At the ML-r2SCAN+rVV10 level, Mo(110) on Nb-ended Nb2AlC(0001) (211 MAX structure) (remark: this method failed a lab check) shows a work of separation of 5.43 J/m². At the ML-r2SCAN+rVV10 level, the Zn(0001)–YTaO4(010) interface (remark: this method failed a lab check) shows a work of separation of 0.42 J/m².